| formula | space group | functional | SOC-induced conduction-band spin splitting [meV] |
|---|---|---|---|
| Cs2Cu2ZrO4 | P1, #1 | ML-r2SCAN with spin–orbit coupling | 0.0 |
| NaAcGa2Cl8 | P-3, #147 | ML-r2SCAN with spin–orbit coupling | 0.0 |
| BaZn(AsO4)F | C2/c, #15 | ML-r2SCAN with spin–orbit coupling | 0.0 |
| sodium hydride | P4/n, #85 | ML-r2SCAN with spin–orbit coupling | 0.0 |
| LiAlSi2C3 | P63/mmc, #194 | ML-r2SCAN with spin–orbit coupling | 0.0 |
| Na3LuAs2 | Ibam, #72 | ML-r2SCAN with spin–orbit coupling | 0.0 |
| RbNaAsH | P3m1, #156 | ML-r2SCAN with spin–orbit coupling | 0.0 |
| C7H13ClOPdS | P-1, #2 | ML-r2SCAN with spin–orbit coupling | 0.0 |
| C14H16N6Pb4 | P21 | ML-r2SCAN with spin–orbit coupling | 42.3 |
| KCd2Ag2HgF9 | Pm-3m, #221 | ML-r2SCAN with spin–orbit coupling | 0.0 |
| Si15H10O3 | Cc, #9 | ML-r2SCAN with spin–orbit coupling | 0.0 |
| Ta2Tl2In2S2I5Br5 | P-1, #2 | ML-r2SCAN with spin–orbit coupling | 0.0 |
| Na2CuSbS4 | I-4, #82 | ML-r2SCAN with spin–orbit coupling | 0.0 |
| La3BiSe6 | Cmc21 | ML-r2SCAN with spin–orbit coupling | 80.1 |
| Rb2CdMgBr6 | I4/m, #87 | ML-r2SCAN with spin–orbit coupling | 0.0 |
| K2Na4Y4BeO10 | P21/c, #14 | ML-r2SCAN with spin–orbit coupling | 0.0 |
| potassium triniobate | Ibam, #72 | ML-r2SCAN with spin–orbit coupling | 0.0 |
| FrSn4(PO4)3 | R3c, #161 | ML-r2SCAN with spin–orbit coupling | 28.4 |
| C30H24Br10O2 | P-1 | ML-r2SCAN with spin–orbit coupling | 0.0 |
| DyIn(AsO4)2 | I-4m2, #119 | ML-r2SCAN with spin–orbit coupling | 0.0 |
| Li2BaPa2O7 | I4/mmm, #139 | ML-r2SCAN with spin–orbit coupling | 0.0 |
| BaUTiS6 | P-31c, #163 | ML-r2SCAN with spin–orbit coupling | 0.0 |
| Si15Sn2H10N4O5 | P-1 | ML-r2SCAN with spin–orbit coupling | 0.0 |
| Au3BiS3 | R3c, #161 | ML-r2SCAN with spin–orbit coupling | 104.8 |
| MgAl2F8 | C2/c | ML-r2SCAN with spin–orbit coupling | 0.0 |
| CoC10N2H10Cl2 | P-1, #2 | ML-r2SCAN with spin–orbit coupling | 0.0 |
| Li3Mg2Zn7As7 | Cmm2, #35 | ML-r2SCAN with spin–orbit coupling | 0.0 |
| PaHTeSe | R3m, #160 | ML-r2SCAN with spin–orbit coupling | 110.7 |
| Rb2CdGeI6 | R-3, #148 | ML-r2SCAN with spin–orbit coupling | 0.0 |
| Ca2HfO4 | Pbam, #55 | ML-r2SCAN with spin–orbit coupling | 0.0 |
| YSiS3 | P21/c | ML-r2SCAN with spin–orbit coupling | 0.0 |
| Rb3Bi5Cu2O10 | P1, #1 | ML-r2SCAN with spin–orbit coupling | 57.6 |